Estimates, from a fitted model

Columns: ML-estimated high-frequency dielectric constant; ML-estimated atomic volume [Å³]; ML-estimated heat of formation [eV/at.]
Al0.12Pd0.057Ga0.323In0.5P (#216): 9.5 22.5 -0.42
YSiN3: 5.1 12.30 -1.4
AgMnS4: 7.9 19.88 -0.43
DyLu2Ta3O12: 4.37 12.12 -3.5
ZrSr2O4: 3.90 15.08 -3.5
Al0.64In0.13Ga0.23N0.9P0.1: 4.94 12.03 -1.1
AgY2Rb6F13: 1.97 19.43 -3.3
HoBaAsO: 7.1 23.9 -2.5